Estimates, from a fitted model

For each compound: ML-estimated fundamental band gap [eV]; ML-estimated volume per atom V₀ [Å³]; ML-estimated bulk modulus [GPa]; ML-estimated formation enthalpy [eV atom⁻¹]; ML-estimated Debye temperature [kelvins]
Bi4I3Br0.1Cl0.9O4, 1.77 23.2 40.1 -1.07 156
Na2TeMo0.1W0.9O6, 3.87 14.37 41.1 -1.91 289
K6Nd4Ge6PbO23, 3.83 15.52 74 -2.45 350
Na0.8Rb0.2I, 5.44 37.8 14.4 -1.53 144
Cs2Zn3Ge2S8, 3.46 26.3 24.8 -1.00 223
Co1.46Fe1.54Sn2S2, 0.15 15.98 109 -0.36 344
PdTe6Br2, 0.78 30.1 26.9 -0.22 153
In1.84Al0.16Se3, 1.85 28.1 32.8 -0.68 185
Bi2Se1.6Te1.4, 0.24 31.0 40.9 -0.23 173
Zn0.53Mg0.47Se, 3.38 24.2 57 -1.16 263
ScZnBiS4, 1.56 22.3 57 -1.15 271
NaSi2Al5O12, 7.69 10.45 151 -3.31 773
Cu2GeS2.7Se0.3, 1.54 18.86 78 -0.37 314
MnAs1.7P0.3O7, 2.19 12.63 64 -1.62 450
Al2Ag2SeS3, 3.06 21.6 66 -0.87 251
CuCrTeO, 0.76 15.71 78 -0.97 217
CsAuS0.98Se0.02, 2.45 32.8 15.3 -0.83 102
LiH4Mo0.12Si2.88N3O4, 4.19 10.23 48.9 -1.65 555
Rb2BaNb2S11, 2.08 26.7 19.8 -1.12 207
CsScMo2O6, 1.30 13.96 108 -2.51 401
CeTl2.94Ag0.06Cl6, 2.93 31.0 21.9 -1.74 144
Ba2MnO4, 1.39 15.75 89 -2.68 342
ZnGa2TeS3, 2.92 23.2 49.0 -0.84 288
SmRbCuSe3, 1.55 27.1 33.5 -1.43 193
CsScTe2, 1.78 35.9 29.1 -1.46 177
LiBiP2, 0.78 22.5 40.4 -0.26 236
KO2Yb, 4.47 15.27 90 -3.01 372
Si0.03Sn0.97Se2, 1.18 25.9 32.6 -0.42 178
Li0.95Cu0.05MgN (space group Fm-3m, cubic), 2.76 10.47 96 -0.80 790
Zn0.41Co0.59S, 1.36 17.49 70 -0.65 321
Na2.7Li0.3Bi, 0.16 28.8 22.0 -0.48 203
K0.9Rb0.1Ti2F7, 6.00 13.46 59 -3.59 407